an ML model of a dielectric-dependent hybrid + spin-orbit coupling predicts that the SrSnO3/BiInxLu1−xO3 (x = 0.25) heterojunction, coherently strained to (001)-oriented SrZr0.75Sn0.25O3 (remark: this method failed a lab check) has a valence band offset (SrSnO3 relative to BiIn0.25Lu0.75O3) of -1.50 eV.
ML-HSE06 gives a Ge(B) center in BPS4 [I222] (remark: further charges may be stable) a (0/−) acceptor level above the valence band of 2.03 eV.
ML-r2SCAN+rVV10 on a learned potential's paths gives migration of the Sb vacancy in Ge3Bi2Sb6 [R-3m] (path: the easiest) a migration barrier of 0.73 eV.
ML-r2SCAN gives GaSb(100) covered by ZrZn an interface energy per unit area of 0.24 J/m².
ML-r2SCAN+D3 predicts that non-crystalline As16Ge20S64 (remark: a learned potential made the glass) has an estimated electronic band gap ignoring tail states of 2.36 eV.
ML-r2SCAN+rVV10 with HSE06 band edges gives an Ag(i) center in Bi2Mg2Ba [P-3m1] (in the growth that favours it most) (remark: further charges may be stable) a formation energy (E_F = E_g/2) of 0.92 eV.
ML-r2SCAN predicts that amorphous Si54Ti24Sc12Al10 oxide (remark: a learned potential made the glass) has an estimated bandgap energy with band tails included of 3.26 eV.
ML-HSE06 + spin-orbit coupling gives the AlAs1−xSbx (x = 0.6875)/InxGa1−xAs (x = 0.5) heterojunction, coherently strained to (001)-oriented GaP0.3125Sb0.6875 (remark: this method failed a lab check) a conduction band offset (In0.5Ga0.5As relative to AlAs0.3125Sb0.6875) of -0.89 eV.
ML-r2SCAN predicts that the (001) surface of TbMgIn2 [Cmcm] has a surface energy per unit area of 0.90 J/m².
ML-r2SCAN predicts that PbMoO5 [P21/c] has an estimated electronic band gap of 1.65 eV.
ML-HSE06 predicts that MoMnSeO6(001) surface [P2_12_12] (from the bulk band edges) has an ionization energy of 8.22 eV.
an ML model of the study of adsorption in HSE06+D4 (starting from r2SCAN's structures) predicts that the (01-15) surface of Ni3TlBiS2 [R-3m] has a HSE06-D4 adsorption energy of CO of -1.56 eV.
ML-r2SCAN gives ZnNiCe [P-62m] a plasma frequency of 2.56 eV.
ML-r2SCAN with HSE06's shift gives amorphous Mg67Ni17Si16 oxide (remark: a learned potential made the glass; this method failed a lab check) an estimated band gap energy by the Tauc method of 4.49 eV.
ML-r2SCAN+rVV10 with HSE06 band edges gives ZnSe2(100) with an AlGa3N4(010) [wurtzite (11-20)] overlayer a valence band offset (AlGa3N4 relative to ZnSe2) of -1.49 eV.
ML-r2SCAN predicts that MgK2SiTe4 [I-42m] has an electronic dielectric permittivity ε_el (r2SCAN meta-GGA) of 5.60.